Surrogate-model predictions

With estimated r2SCAN+rVV10, we obtain for the tetragonal V5Si3(100)/orthorhombic Co2Si(001) interface a work of separation of 4.6 J/m2.

Calculations on P6/mmm HfB2(0001) on P63/mmc AlTi4N3(0001) with estimated r2SCAN+rVV10 yield a work of separation of 8.8 J/m2.

Calculations on the tetragonal BaNb4O6(001)/C49 ZrSi2(010) interface with estimated r2SCAN+rVV10 yield a work of separation of 2 J/m2.

With estimated r2SCAN+rVV10, we obtain for a film of V(110) on zircon-structured HfSiO4(101) (remark: this method failed a lab check: a work of adhesion's change between two substrates) a work of separation of 2 J/m2.

Calculations on P42/mnm Ti2N(110) on P-3m1 MgAl2C2(0001) with estimated r2SCAN+rVV10 (remark: this method failed a lab check: work of separation) yield a work of separation of 2.7 J/m2.

Calculations on the cubic TaC(100)/cubic VH2(110) interface with estimated r2SCAN+rVV10 yield a work of separation of 2.4 J/m2.

Calculations on a film of Cu(111) on tungsten carbide-structured MoC(10−11) with estimated r2SCAN+rVV10 (remark: this method has passed no lab check, and failed one on pairs that react) yield a work of separation of 3.1 J/m2.

With estimated r2SCAN+rVV10, we obtain for the rhombohedral LaCuO3(10-14)/tetragonal Nb4O5(100) interface a work of separation of 4.9 J/m2.

Calculations on Fm-3m Ag(111) on I4/mmm Y2BiO2(103) with estimated r2SCAN+rVV10 yield a work of separation of 1.2 J/m2.

Calculations on the cubic TiIr3(100)/cubic CsPbF3(100) interface with estimated r2SCAN+rVV10 (remark: this method failed a lab check: work of separation) yield a work of separation of 1.3 J/m2.

Calculations on the antifluorite Rh2P(111)/hexagonal CdSe(11-20) interface with estimated r2SCAN+rVV10 (remark: this method failed a lab check: work of separation) yield a work of separation of 1.1 J/m2.

With estimated r2SCAN+rVV10, we obtain for the cubic LaCd(111)/α-Ti3AlC2(0001) interface a work of separation of 2.6 J/m2.

With estimated r2SCAN+rVV10, we obtain for Fd-3m ScNi2(110) on Pm-3m LaCd(111) a work of separation of 2.8 J/m2.

With estimated r2SCAN+rVV10, we obtain for a film of Pb(001) on calcite-structured CaCO3(10−14) (remark: this method failed a lab check: a work of adhesion's change between two substrates) a work of separation of 0.3 J/m2.

With estimated r2SCAN+rVV10, we obtain for R-3m PdCoO2(01-12) on Pm-3m TbMg(100) a work of separation of 4 J/m2.

Calculations on the cubic Nb3Sn(100)/monoclinic ScTaO4(110) interface with estimated r2SCAN+rVV10 (remark: this method failed a lab check: work of separation) yield a work of separation of 1.5 J/m2.